cubic BaFe₈P₂₄ (space group Pm3̄, No. 200), (210) facet; ML-r²SCAN; work function 4.63 eV